orthorhombic Er2ZrO4S (No. 64) was studied in ML-r²SCAN, where its low-frequency dielectric constant equals 15.5.
Within ML-r²SCAN, orthorhombic GaSnSbO6 (No. 65) is found to have a formation energy of -1.82 eV per atom.
MgTiIrIn (F-43m) was studied in ML-r²SCAN+rVV10, where its bulk modulus B_0 equals 151 GPa.
Within ML-r²SCAN+rVV10, monoclinic Rb3BAsP (No. 9) is found to have a m_h of 2.46 m0.
orthorhombic Y2Mg2RuAu2 (No. 71) was studied in ML-r²SCAN, where its bulk resistivity at room temperature equals 27.9 μΩ·cm.
Within ML-HSE06, trigonal Ge(SO4)(SeO3) (No. 147) is found to have an estimated band gap of 5.04 eV.
Within ML-r²SCAN with HSE06 band edges, a substitutional Si impurity at the Al site (Si_Al) in hexagonal Ca3(AlO3)As (No. 194) (defect formation energy minimized over growth conditions) (remark: further charges may be stable) is found to have a midgap formation energy of 0.60 eV.
Within ML-r²SCAN, hexagonal TiP6 (No. 191) is found to have a shear modulus of 60 GPa.